Machine-learning estimates for possibly hypothetical materials (not calculations):

When K3SiTe3 [C2/m] is calculated with ML-r2SCAN and r2SCAN+rVV10, the static dielectric constant is 8.0.
When Zr3NiGe3PdRu [R3m] is calculated with ML-r2SCAN, the static dielectric constant is 26.9.
When beta-BaV2(P2O7)2 is calculated with ML-r2SCAN+U and HSE06, the static dielectric constant is 8.0.
We ran ML-r2SCAN on GaWN3 [Cc] and found that its static dielectric constant is 10.5.
When KScO2 [R-3m] is calculated with ML-r2SCAN, the static dielectric constant is 15.1.
When BeSiO3 [R-3] is calculated with ML-r2SCANh, the static dielectric constant is 8.7.
When In2Ni2O5 [C2/c] is calculated with ML-PBEsol+U, the static dielectric constant is 12.7.
We ran ML-r2SCAN on OsSbTe [P21/c] and found that its static dielectric constant is 25.8.
We ran ML-r2SCAN+rVV10 and HSE06 on Tl4I3F [Immm] and found that its static dielectric constant is 17.5.
We ran ML-r2SCAN+rVV10 and HSE06 on InSb3O6 [C2] and found that its static dielectric constant is 16.2.
When MgCdTeS [R3m] is calculated with ML-r2SCAN and r2SCAN+rVV10, the static dielectric constant is 8.5.
We ran ML-r2SCAN+U and HSE06 on Sr6Fe3Co2Ge6O24 [C2/c] and found that its static dielectric constant is 12.0.
When Ti3Cu6Pd3O16 [R3] is calculated with ML-PBEsol+U, the static dielectric constant is 37.6.
When K7NaCeGa2F18 [Pmmm] is calculated with ML-r2SCAN0, the static dielectric constant is 7.0.
We ran ML-r2SCAN on Ag2Si2O5 [Ccc2] and found that its static dielectric constant is 7.1.
We ran ML-HSE06 on Fe2Hf3O6(O2) [C2/m] and found that its static dielectric constant is 17.3.
When Ba3Ti4Ga2Hg3O17 [Cm] is calculated with ML-r2SCANh, the static dielectric constant is 37.3.
We ran ML-r2SCAN and r2SCAN+rVV10 on Na3AlTe4As4 [Pmm2] and found that its static dielectric constant is 16.5.
When Tl3Cu3Nb2S8 [C2] is calculated with ML-r2SCAN and r2SCAN+rVV10, the static dielectric constant is 15.4.
When C11H11CdN3O8 [P-1] is calculated with ML-r2SCAN, the static dielectric constant is 4.92.
We ran ML-r2SCANh on Mg3Bi8Pb2O21 [P-1] and found that its static dielectric constant is 36.0.
We ran ML-r2SCAN on Pr2O3 [Pbcn] and found that its static dielectric constant is 19.9.
We ran ML-r2SCAN and HSE06 on Rb2MgHF3 [Immm] and found that its static dielectric constant is 6.43.
We ran ML-r2SCAN+U, with HSE06's ε∞ on MnAlAs2O8 [P-1] and found that its static dielectric constant is 9.8.